{"formula": "Ca-Fe-Ru-Sn compound Ca₃Fe₂RuSn₃", "sg": "P6₃/mmc, #194", "xc": "ML-r2SCAN meta-GGA", "spectral extent of optical hyperbolicity [eV]": 0.000}
{"formula": "NpAsS", "sg": "P4/nmm", "xc": "ML-r2SCAN meta-GGA", "spectral extent of optical hyperbolicity [eV]": 0.458}
{"formula": "SnSc₄N₃ (tin scandium nitride)", "sg": "P6₃/mmc, #194", "xc": "ML-r2SCAN meta-GGA", "spectral extent of optical hyperbolicity [eV]": 0.000}
{"formula": "La-Cu-Ga compound La₂Cu₆Ga", "sg": "P3̄m1, #164", "xc": "ML-r2SCAN meta-GGA", "spectral extent of optical hyperbolicity [eV]": 0.000}
{"formula": "Rh-Co-Au compound RhCoAu", "sg": "P4/mmm, #123", "xc": "ML-r2SCAN meta-GGA", "spectral extent of optical hyperbolicity [eV]": 0.000}
{"formula": "Ba-Ag-Ga compound BaAg₂Ga", "sg": "C222₁, #20", "xc": "ML-r2SCAN meta-GGA", "spectral extent of optical hyperbolicity [eV]": 0.000}
{"formula": "LaSc₂Si₆ (lanthanum scandium silicide)", "sg": "Immm, #71", "xc": "ML-r2SCAN meta-GGA", "spectral extent of optical hyperbolicity [eV]": 0.000}
{"formula": "La-Pt-Zn compound LaPt₂Zn₂", "sg": "P4/nmm, #129", "xc": "ML-r2SCAN meta-GGA", "spectral extent of optical hyperbolicity [eV]": 0.000}
{"formula": "Cd₅GaS (cadmium gallium sulfide)", "sg": "P4/mmm, #123", "xc": "ML-r2SCAN meta-GGA", "spectral extent of optical hyperbolicity [eV]": 0.000}
{"formula": "Mg6In2NiAg7", "sg": "P-62c", "xc": "ML-r2SCAN meta-GGA", "spectral extent of optical hyperbolicity [eV]": 0.000}
{"formula": "Rh3Cl2Cu2", "sg": "R-3m", "xc": "ML-r2SCAN meta-GGA", "spectral extent of optical hyperbolicity [eV]": 0.013}
{"formula": "Ca5Zr2Ga10Co6", "sg": "Pm", "xc": "ML-r2SCAN meta-GGA", "spectral extent of optical hyperbolicity [eV]": 0.000}
{"formula": "Ni₃Sn₂S₂ (nickel tin sulfide)", "sg": "P4/mmm, #123", "xc": "ML-r2SCAN meta-GGA", "spectral extent of optical hyperbolicity [eV]": 0.000}
{"formula": "Zn₂V₇GaAs₃ (zinc vanadium gallium arsenide)", "sg": "P1̄, #2", "xc": "ML-r2SCAN meta-GGA", "spectral extent of optical hyperbolicity [eV]": 0.000}
{"formula": "La-Ca-Al compound LaCaAl₂", "sg": "P4/mmm, #123", "xc": "ML-r2SCAN meta-GGA", "spectral extent of optical hyperbolicity [eV]": 0.000}
{"formula": "La₂Ag₂GeSi", "sg": "P6̄m2, #187", "xc": "ML-r2SCAN meta-GGA", "spectral extent of optical hyperbolicity [eV]": 0.000}